compound  theory  remark  electron barrier from the first layer into the second [eV]
β-Al1.25Ga0.75O3/β-Ga2O3 heterojunction on a (001) β-AlGaO3 substrate  an ML model of a dielectric-dependent hybrid + SOC  this method failed a lab check  -1.22
BaZr0.5Ti0.5O3/PbZr0.25Ge0.75O3 heterojunction on a (001) KTaO3 substrate  an ML model of a dielectric-dependent hybrid + SOC  this method failed a lab check  -0.28
SrHf0.5Ti0.5O3/LaAl0.25Lu0.75O3 heterojunction on a (001) KNb0.5Sb0.5O3 substrate  an ML model of a dielectric-dependent hybrid + SOC  this method failed a lab check  2.34
K0.5Ag0.5TaO3/CaHfO3 heterojunction on a (001) LSAT substrate  an ML model of a dielectric-dependent hybrid + SOC  this method failed a lab check  2.72
YLuO3/SrZr0.25Sn0.75O3 heterojunction on a (001) NdScO3 substrate  an ML model of a dielectric-dependent hybrid + SOC  this method failed a lab check  -2.05
K0.5Na0.5TaO3/YScO3 heterojunction on a (001) SrTiO3 substrate  an ML model of a dielectric-dependent hybrid + SOC  this method failed a lab check  3.02
β-Al0.5In0.25Ga1.25O3/β-Al0.5Ga1.5O3 on β-Al0.75Ga1.25O3(010)  an ML model of a dielectric-dependent hybrid + SOC  this method failed a lab check  0.31
SrHfO3/YLuO3 heterojunction on a (001) KTaO3 substrate  an ML model of a dielectric-dependent hybrid + SOC  this method failed a lab check  0.94
La0.5Y0.5Sc0.75Lu0.25O3/BaZr0.75Sn0.25O3 heterojunction on a (001) LaLuO3 substrate  an ML model of a dielectric-dependent hybrid + SOC  this method failed a lab check  -1.02
BaSn0.25Ti0.75O3/K0.5Na0.5TaO3 heterojunction on a (001) SrZrO3 substrate  an ML model of a dielectric-dependent hybrid + SOC  this method failed a lab check  0.25
Sr0.5Pb0.5Zr0.75Ti0.25O3/Sr0.5Pb0.5Zr0.25Hf0.75O3 heterojunction on a (001) SrHf0.5Ge0.5O3 substrate  an ML model of a dielectric-dependent hybrid + SOC  this method failed a lab check  0.61
AgNbO3/PbTiO3 heterojunction on a (001) LaScO3 substrate  an ML model of a dielectric-dependent hybrid + SOC  this method failed a lab check  0.40
LaAl0.25Sc0.75O3/PbTiO3 heterojunction on a (001) CaZrO3 substrate  an ML model of a dielectric-dependent hybrid + SOC  this method failed a lab check  -2.85
PbHfO3/NaNbO3 heterojunction on a (001) AgSbO3 substrate  an ML model of a dielectric-dependent hybrid + SOC  this method failed a lab check  -0.72
PbHfO3/AgNbO3 on Ba0.5Sr0.5TiO3(001)  an ML model of a dielectric-dependent hybrid + SOC  this method failed a lab check  -0.86
β-AlIn0.25Ga0.75O3/β-Al0.75In0.5Ga0.75O3 heterojunction on a (001) β-Ga2O3 substrate  an ML model of a dielectric-dependent hybrid + SOC  this method failed a lab check  -0.48
BiScO3/PbTiO3 heterojunction on a (001) SrTiO3 substrate  an ML model of a dielectric-dependent hybrid + SOC  this method failed a lab check  -1.00
β-In0.5Ga1.5O3/β-Al0.75In0.25GaO3 heterojunction on a (001) β-Ga2O3 substrate  an ML model of a dielectric-dependent hybrid + SOC  this method failed a lab check  0.78
β-Al1.25In0.25Ga0.5O3/β-Al0.75Ga1.25O3 heterojunction on a (010) β-Al1.5In0.5O3 substrate  an ML model of a dielectric-dependent hybrid + SOC  this method failed a lab check  0.05
K0.5Na0.5Ta0.75Nb0.25O3/PbHf0.25Sn0.75O3 on PrScO3(001)  an ML model of a dielectric-dependent hybrid + SOC  this method failed a lab check  0.49
SrHfO3/PbZr0.5Sn0.5O3 on LiNbO3(001)  an ML model of a dielectric-dependent hybrid + SOC  this method failed a lab check  -2.11
SrGeO3/LaGa0.25Sc0.75O3 on SrTiO3(001)  an ML model of a dielectric-dependent hybrid + SOC  this method failed a lab check  3.95
KNbO3/LaIn0.25Y0.75O3 heterojunction on a (001) KSbO3 substrate  an ML model of a dielectric-dependent hybrid + SOC  this method failed a lab check  3.41
CaHfO3/La0.5Bi0.5Al0.25In0.75O3 heterojunction on a (001) Ba0.5Sr0.5HfO3 substrate  an ML model of a dielectric-dependent hybrid + SOC  this method failed a lab check  -1.54
NaTa0.25Nb0.75O3/KNbO3 heterojunction on a (001) Ba0.5Pb0.5TiO3 substrate  an ML model of a dielectric-dependent hybrid + SOC  this method failed a lab check  -0.40
β-Al0.25Lu1.75O3/β-AlIn0.5Ga0.5O3 heterojunction on a (001) β-Al0.5In0.5GaO3 substrate  an ML model of a dielectric-dependent hybrid + SOC  this method failed a lab check  -1.60
SrSnO3/KTaO3 heterojunction on a (001) KNbO3 substrate  an ML model of a dielectric-dependent hybrid + SOC  this method failed a lab check  -0.30
La0.5Y0.5InO3/KTaO3 heterojunction on a (001) LaInO3 substrate  an ML model of a dielectric-dependent hybrid + SOC  this method failed a lab check  -1.13
LaSc0.5Lu0.5O3/BiScO3 on AgNbO3(001)  an ML model of a dielectric-dependent hybrid + SOC  this method failed a lab check  -2.22
BaHf0.75Ti0.25O3/SrZr0.75Hf0.25O3 heterojunction on a (001) BaSnO3 substrate  an ML model of a dielectric-dependent hybrid + SOC  this method failed a lab check  1.29
SrZr0.25Sn0.75O3/La0.5Bi0.5In0.5Y0.5O3 heterojunction on a (001) Ba0.5Ca0.5ZrO3 substrate  an ML model of a dielectric-dependent hybrid + SOC  this method failed a lab check  0.36
KTa0.25Nb0.75O3/AgTaO3 heterojunction on a (001) SrTiO3 substrate  an ML model of a dielectric-dependent hybrid + SOC  this method failed a lab check  0.80